Estimated by a model fitted to DFT

Task: estimate the surrogate r2SCAN+rVV10 result for tetragonal Pd$_{4}$S (001) on cubic TbAs (100).
Answer: work of separation 2.45 J/m²

Q: What does surrogate r2SCAN+rVV10 give for cubic LaSe (100) on hexagonal MoTe$_{2}$ (0001) (remark: this method failed a lab check: work of separation)?
A: The work of separation is 0.77 J/m².

Q: What does surrogate r2SCAN+rVV10 give for hexagonal ZnS (10$\bar{1}$0) [4H polytype] on rhombohedral UO$_{2}$F$_{2}$ (0001)?
A: The work of separation is 0.18 J/m².

Task: estimate the surrogate r2SCAN+rVV10 result for Pm-3m YMg(100) on Pm-3m HoTl(110).
Answer: work of separation 2.09 J/m²